These calculated values have been blurred a little, so none is exact

{"compound": "monoclinic zirconium dioxide", "system": "defect pair of N replacing O and H at an interstitial site", "method": "approximate HSE06", "transition level below conduction band (0/-2) [eV]": -0.04}